Estimates for ideal, clean interfaces

## VNi3 (101)/In (101) stack
ML-predicted r²SCAN+rVV10 results
ideal work of separation (W_sep): 3.35 J m⁻²

## Fm-3m TaC(100) on Ccce AuSn4(110)
ML-predicted r²SCAN+rVV10 results
ideal work of separation (W_sep): 1.05 J m⁻²

## P42/mnm GeO2(110) on Cmc21 BaZnF4(010)
ML-predicted r²SCAN+rVV10 results
ideal work of separation (W_sep): 0.67 J m⁻²

## ScAuSn (100)/CaTe (100) stack
ML-predicted r²SCAN+rVV10 results
ideal work of separation (W_sep): 1.22 J m⁻²